an ML model of a dielectric-dependent hybrid+SOC predicts that a K0.5Na0.5Ta0.5Nb0.5O3/LaAl0.5Ga0.5O3 heterostructure grown on SrTiO3(001) (remark: this method failed a lab check) has a conduction-band edge of LaAl0.5Ga0.5O3 above that of K0.5Na0.5Ta0.5Nb0.5O3 of 2.25 eV.
ML-r2SCAN+rVV10 gives a Pb(111) coating on corundum-type In2O3(11−20) (remark: this method failed a lab check) an ideal work of separation (W_sep) of 0.82 J/m².
ML-r2SCAN+rVV10 gives TaSb2(20-1)/ThP(100) (remark: this method failed a lab check) a separation work of 1.41 J/m².
ML-r2SCAN+U, averaged at 300 K predicts that Sn2Sb2P4S2O13 [Cmc21] has a ⟨mh*⟩ of 3.21 m0.
an ML model of a dielectric-dependent hybrid+SOC gives La0.5Bi0.5InO3/SrZr0.25Hf0.75O3 on BaSnO3(001) (remark: this method failed a lab check) a valence-band edge of La0.5Bi0.5InO3 above that of SrZr0.25Hf0.75O3 of 1.08 eV.
ML-r2SCAN+rVV10 predicts that NiPtS2Cl2 [P-3m1, #164] has a hole effective mass of 1.92 m0.
ML-r2SCAN+rVV10 predicts that the AuAl2(111)/1L-MoSe2 junction has an unrelaxed separation energy per unit area of 0.61 J/m².
ML-DFT (r2SCAN) predicts that glassy GeSiSe (atomic ratio Ge:Si:Se = 24:28:48) (remark: a learned potential made the glass) has an εs of 11.3.
ML-r2SCAN+rVV10 predicts that WP2(010)/Ta3B2(100) (remark: this method failed a lab check) has a separation work of 3.91 J/m².
ML-r2SCAN+U predicts that HgMnBiO6 [P312, #149] has an estimated E_gap of 0.00 eV.
ML-DFT (r2SCAN) gives ordered Mg0.5Zn0.5Te [I-42d, #122] an estimated E_gap of 2.43 eV.
ML-DFT (r2SCAN) predicts that glassy Si–Sc–O–N (33 at.% Si, 2.9 at.% Sc, 52 at.% O and 12.2 at.% N) (remark: a learned potential made the glass) has a form. energy of -2.54 eV/atom.
ML-r2SCAN+rVV10 predicts that La2Al2GeS8 [Cmc21, #36] has an estimated E_gap of 2.19 eV.
ML-hybrid DFT (HSE06) predicts that a substitutional Sr impurity at the Ag site (Sr_Ag) in AgInSe2 [I-42d, #122] (remark: further charges may be stable) has an E(0/+) - E_VBM of 0.90 eV.
ML-r2SCAN+rVV10 gives Ga(010) on Sn-ended Ti2SnC(0001) (211 MAX structure) (remark: this method failed a lab check) an ideal work of separation (W_sep) of 1.66 J/m².
ML-r2SCAN+rVV10 predicts that Hf3IBr7 [P3m1, #156] has a CBM effective mass of 2.32 m0.
ML-DFT (r2SCAN) predicts that a neutral Ga vacancy defect (Vac_Ga) in Cr2GaN [P63/mmc, #194] (Ga-rich) has a defect formation energy of 1.56 eV.
ML-r2SCAN+D4 predicts that Te2W3Se6O9 [Pm, #6] (temperature: 300) has a Tr(κL)/3 of the isotopically pure material at room temperature (BTE, r2SCAN functional) of 3.5 W/mK.
ML-r2SCAN+rVV10 predicts that C8H8Cl2CoN4 [I4122, #98] has a CBM effective mass of 14.4 m0.
ML-DFT (r2SCAN) gives the (10-10) surface of Pt2BiSb3 [R-3] a γ_surf of 0.82 J/m².
ML-r2SCAN+rVV10 with HSE06 band edges gives LaSF(001)/AgCuS(110), coincidence cell 2 a valence-band edge of LaSF above that of AgCuS of -2.07 eV.
ML-DFT (r2SCAN) gives Hf3CoPt2 [Pnma, #62] a G of 50 GPa.
ML-hybrid DFT (HSE06) gives Y3InRh4O12 [R3, #146] an estimated E_gap of 2.86 eV.
ML-DFT (r2SCAN) gives Nb3Si2(100) surface [P4/mbm, #127] a workfunction of 3.84 eV.